According to ML-r2SCAN with HSE06's shift, a-Bi0.34La0.27Hf0.23Pb0.16O1.535 (remark: a learned potential made the glass; this method failed a lab check) has a predicted E_Tauc of 3.21 eV.
At the ML-r2SCAN with HSE06's shift level, a-Ge0.15Te0.13Se0.24S0.48 (remark: a learned potential made the glass; this method failed a lab check) shows a predicted E_Tauc of 1.56 eV.
At the ML-r2SCAN with HSE06's shift level, a-Ta0.43Hf0.43Ba0.14O2.075 (remark: a learned potential made the glass; this method failed a lab check) shows a predicted E_Tauc of 4.98 eV.
At the ML-r2SCAN with HSE06's shift level, amorphous In67Al18Zr15 oxide (remark: a learned potential made the glass; this method failed a lab check) shows a predicted E_Tauc of 2.94 eV.
At the ML-r2SCAN with HSE06's shift level, amorphous Ta81Au19 oxide (remark: a learned potential made the glass; this method failed a lab check) shows a predicted E_Tauc of 4.24 eV.
According to ML-r2SCAN with HSE06's shift, a-Si0.47Te0.34Se0.19 (remark: a learned potential made the glass; this method failed a lab check) has a predicted E_Tauc of 1.44 eV.
According to ML-r2SCAN with HSE06's shift, a-Hf0.74La0.17Zr0.09O1.915 (remark: a learned potential made the glass; this method failed a lab check) has a predicted E_Tauc of 5.43 eV.
According to ML-r2SCAN with HSE06's shift, a-InAlOxNy (In:Al = 69:31, O:N = 57:43) (remark: a learned potential made the glass; this method failed a lab check) has a predicted E_Tauc of 2.06 eV.
According to ML-r2SCAN with HSE06's shift, amorphous Ga52Ge28N20 oxide (remark: a learned potential made the glass; this method failed a lab check) has a predicted E_Tauc of 4.07 eV.
According to ML-r2SCAN with HSE06's shift, a-Ge0.08As0.15Se0.77 (remark: a learned potential made the glass; this method failed a lab check) has a predicted E_Tauc of 1.62 eV.
According to ML-r2SCAN with HSE06's shift, a-La0.58Ti0.42O1.71 (remark: a learned potential made the glass; this method failed a lab check) has a predicted E_Tauc of 4.63 eV.
According to ML-r2SCAN with HSE06's shift, a-Si0.04Te0.05S0.91 (remark: a learned potential made the glass; this method failed a lab check) has a predicted E_Tauc of 2.10 eV.
At the ML-r2SCAN with HSE06's shift level, a-Nb0.52La0.4Ba0.08O1.98 (remark: a learned potential made the glass; this method failed a lab check) shows a predicted E_Tauc of 4.64 eV.
At the ML-r2SCAN with HSE06's shift level, amorphous Ta58Ge35Zr7 oxide (remark: a learned potential made the glass; this method failed a lab check) shows a predicted E_Tauc of 4.93 eV.
According to ML-r2SCAN with HSE06's shift, amorphous La74Ba18Y8 oxide (remark: a learned potential made the glass; this method failed a lab check) has a predicted E_Tauc of 4.67 eV.
At the ML-r2SCAN with HSE06's shift level, amorphous Mo79Ba21 oxide (remark: a learned potential made the glass; this method failed a lab check) shows a predicted E_Tauc of 4.13 eV.
According to ML-r2SCAN with HSE06's shift, amorphous Si63Ta25Fe7Bi5 oxynitride with 46% N (remark: a learned potential made the glass; this method failed a lab check) has a predicted E_Tauc of 3.56 eV.
At the ML-r2SCAN with HSE06's shift level, a-Si0.59K0.26Na0.1Ge0.05O1.46 (remark: a learned potential made the glass; this method failed a lab check) shows a predicted E_Tauc of 5.60 eV.
According to ML-r2SCAN with HSE06's shift, a-B0.33Si0.26La0.23Lu0.18O1.63 (remark: a learned potential made the glass; this method failed a lab check) has a predicted E_Tauc of 6.39 eV.
At the ML-r2SCAN with HSE06's shift level, amorphous Zr69Mg21Sr10 oxynitride with 59% N (remark: a learned potential made the glass; this method failed a lab check) shows a predicted E_Tauc of 2.94 eV.
According to ML-r2SCAN with HSE06's shift, a-HfLaOxNy (Hf:La = 68:32, O:N = 68:32) (remark: a learned potential made the glass; this method failed a lab check) has a predicted E_Tauc of 3.53 eV.
According to ML-r2SCAN with HSE06's shift, amorphous Si77Ba12B6Y5 oxynitride with 22% N (remark: a learned potential made the glass; this method failed a lab check) has a predicted E_Tauc of 5.42 eV.
At the ML-r2SCAN with HSE06's shift level, amorphous Hf58In33La9 oxynitride with 15% N (remark: a learned potential made the glass; this method failed a lab check) shows a predicted E_Tauc of 3.45 eV.
At the ML-r2SCAN with HSE06's shift level, a-Zr0.44P0.34Mg0.22O1.95 (remark: a learned potential made the glass; this method failed a lab check) shows a predicted E_Tauc of 5.57 eV.
At the ML-r2SCAN with HSE06's shift level, a-Si0.71In0.29O1.855 (remark: a learned potential made the glass; this method failed a lab check) shows a predicted E_Tauc of 4.29 eV.
According to ML-r2SCAN with HSE06's shift, Sn0.58W0.32As0.1 metallic glass (remark: a learned potential made the glass; this method failed a lab check) has a predicted E_Tauc of 1.44 eV.
At the ML-r2SCAN with HSE06's shift level, a-Ge0.7Hf0.3O2 (remark: a learned potential made the glass; this method failed a lab check) shows a predicted E_Tauc of 4.89 eV.
At the ML-r2SCAN with HSE06's shift level, amorphous B69Sb31 oxide (remark: a learned potential made the glass; this method failed a lab check) shows a predicted E_Tauc of 4.57 eV.
At the ML-r2SCAN with HSE06's shift level, a-AlHfTaOxNy (Al:Hf:Ta = 51:35:14, O:N = 80:20) (remark: a learned potential made the glass; this method failed a lab check) shows a predicted E_Tauc of 4.08 eV.
At the ML-r2SCAN with HSE06's shift level, amorphous B82Te18 oxide (remark: a learned potential made the glass; this method failed a lab check) shows a predicted E_Tauc of 4.51 eV.
According to ML-r2SCAN with HSE06's shift, a-W0.58Ti0.28La0.14O2.51 (remark: a learned potential made the glass; this method failed a lab check) has a predicted E_Tauc of 4.13 eV.
At the ML-r2SCAN with HSE06's shift level, amorphous Fe91Ti9 oxide (remark: a learned potential made the glass; this method failed a lab check) shows a predicted E_Tauc of 3.83 eV.